All values below are estimates from a machine-learned model of what the named method would give, not calculations or measurements. Some random noise has been added.

When erbium arsenide on germanium(110) with B at a site normally held by Ge at the interface (remark: an idealized interface) is treated with ML-estimated r2SCAN, the segregation energy (energy change on moving the dopant from inside the semiconductor to its most stable interface site) is -1.22 eV.
The dopant segregation energy obtained with ML-estimated r2SCAN for substitutional Al at an interface site in the Si0.7Ge0.3O2/silicon(001) stack (remark: an idealized interface; a learned potential made the glass) is about -2.4 eV.
Within ML-estimated r2SCAN, the interfacial dopant segregation energy for a single F interstitial at the plane of contact between zirconium disilicide and SiGe(001) (remark: an idealized interface) comes to about -0.81 eV.
At the ML-estimated r2SCAN level, the segregation energy (best interface site versus semiconductor bulk, negative values favour pile-up) for the LaIr2 (relaxed from COD 2310884)/germanium(001) interface with the B_Ge substitutional defect (remark: an idealized interface) is -0.7 eV.
Our ML-estimated r2SCAN estimate of the best-site segregation energy for the Sr5Ge3/SiGe(001) interface with interstitial Au (remark: an idealized interface) is about -3.2 eV.
In ML-estimated r2SCAN, the dopant segregation energy (best interface site relative to the semiconductor interior, negative if the interface is preferred) associated with one Sn atom in place of a host Si atom at an interface site in the Ga0.9Al0.1O1.5/silicon(001) stack (remark: an idealized interface; a learned potential made the glass) is 0.1 eV.
Our ML-estimated r2SCAN estimate of the interface segregation energy for the Al_i defect at the interface that silicon(001) forms with TaSn2 (remark: an idealized interface) is -2.4 eV.
In the ML-estimated r2SCAN description of one As atom in place of a host Si atom at the SiGe(001) face beneath a layer of Pd2Ge (remark: an idealized interface), the interfacial dopant segregation energy is about -0.8 eV.
The ML-estimated r2SCAN functional places the interfacial dopant segregation energy for a single Ta interstitial where ditantalum boride meets silicon(001) (remark: an idealized interface) at -2.6 eV.
We report the ML-estimated r2SCAN segregation energy per dopant atom for an extra Ni atom between lattice sites at the junction of platinum digermanide (CaCl2 type) and germanium(001) (remark: an idealized interface) as -1.5 eV.
Our ML-estimated r2SCAN estimate of the segregation energy (minimum dopant energy over interface sites minus its energy within the semiconductor) for Co at an interstitial site sitting between the platinum digermanide film and the silicon(001) surface (remark: an idealized interface) is about -1.9 eV.
With the ML-estimated r2SCAN functional, the dopant segregation energy (positive if the dopant prefers the semiconductor interior to every interface site) for one Ru atom in an interstitial position sitting between the TiCu2Al (relaxed from COD 1541231) film and the silicon(111) surface (remark: an idealized interface) works out to about -2.6 eV.
Result for an interface between copper (fcc) and silicon(001) containing one Sc atom in an interstitial position (remark: an idealized interface), ML-estimated r2SCAN level, segregation energy (energy change on moving the dopant from inside the semiconductor to its most stable interface site): about -2.08 eV.
For S substituting for Si at the plane of contact between WNi4 and silicon(111) (remark: an idealized interface), the ML-estimated r2SCAN segregation energy (minimum dopant energy over interface sites minus its energy within the semiconductor) is -2.7 eV.
The entry for an interstitial Cu atom at the plane of contact between Mo3Ge and germanium(111) (remark: an idealized interface) records the ML-estimated r2SCAN interface segregation energy (lowest-energy interface site minus semiconductor bulk site) as about -0.9 eV.
